# Surrogate-model predictions

ML-r²SCAN+rVV10 with HSE06 band edges predicts that Hf2N2S(0001) [P-3m1] covered by TiAl(101) [P4/mmm], coincidence cell 2 (remark: this method failed a lab check) has an electron barrier of -0.13 eV.
ML-r²SCAN+rVV10 with HSE06 band edges gives R-3m As(0001) on Ia-3 La2O3(110) (remark: this method failed a lab check) an electron barrier of 2.60 eV.
ML-r²SCAN+rVV10 with HSE06 band edges gives Bi2Al4O9(010) [Pbam] covered by Ag(110) [Fm-3m] (remark: this method failed a lab check) an electron barrier of 0.95 eV.
ML-r²SCAN+rVV10 with HSE06 band edges gives MgO(100) [Fm-3m] covered by PrHg(100) [Pm-3m] (remark: this method failed a lab check; 4f levels left out) an electron barrier of 2.07 eV.
ML-r²SCAN+rVV10 with HSE06 band edges gives CuInTe2(001) [I-42d] covered by TbZn(100) [Pm-3m] (remark: this method failed a lab check; 4f levels left out) an electron barrier of 0.38 eV.
ML-r²SCAN+rVV10 with HSE06 band edges predicts that MoO3(100) [Pnma] covered by FeNi3(100) [Pm-3m] (remark: this method failed a lab check) has an electron barrier of 0.22 eV.
ML-r²SCAN+rVV10 with HSE06 band edges predicts that P63/mmc PdTe(10-10) on Ama2 Sr2GeSe4(010) (remark: this method failed a lab check) has an electron barrier of 1.78 eV.
ML-r²SCAN+rVV10 with HSE06 band edges predicts that MgSiAs2(101) [I-42d] covered by V3Sb(100) [Pm-3n] (remark: this method failed a lab check) has an electron barrier of 0.79 eV.
ML-r²SCAN+rVV10 with HSE06 band edges predicts that Fm-3m Al(100) on Fm-3m RbCl(100), fit 2 (remark: this method failed a lab check) has an electron barrier of 2.91 eV.
ML-r²SCAN+rVV10 with HSE06 band edges predicts that C2/m CoGe(100) on R-3c CaCO3(0001) (remark: this method failed a lab check) has an electron barrier of 3.92 eV.
ML-r²SCAN+rVV10 with HSE06 band edges predicts that SnO(001) [P4/nmm] covered by LiPb(11-20) [R-3m] (remark: this method failed a lab check) has an electron barrier of -0.26 eV.
ML-r²SCAN+rVV10 with HSE06 band edges predicts that Gd2O3(110) [Ia-3] covered by Ag(111) [Fm-3m] (remark: this method failed a lab check; 4f levels left out) has an electron barrier of 2.47 eV.